Au6Mn6Er (space group P6/mmm, no. 191) / ML-estimated lattice constant a / 6.6 Å
Sr2CuTe0.23W0.77O6 (space group I4/m, no. 87) / ML-estimated lattice constant a / 5.32 Å
Pd3Mg7 (space group P63mc, no. 186) / ML-estimated lattice constant a / 7.2 Å
HLaPtRu (space group P4/nmm, no. 129) / ML-estimated lattice constant a / 4.14 Å
KPt0.3Au0.7F6 (space group R-3) / ML-estimated lattice constant a / 8.3 Å